Estimates, from a fitted model

# ML-estimated average atomic volume [Å³]; ML-estimated Debye temperature [K]; ML-estimated shear modulus μ [GPa]
TiH7C6Br4Si: 16.14 186 5.3
Rb4Zr3O16: 16.25 308 23.0
CaCu2B2O6 (No. 19): 11.25 435 36.7
Pr2S2O: 21.3 294 39.0
Sn3(BiO3)4 (No. 220): 15.13 325 47.6
SnHg7P4I6: 30.1 122 11.6
Sn3Fe2Mo3O12: 13.98 319 32.7
BaSc4Ti5O17: 11.68 575 80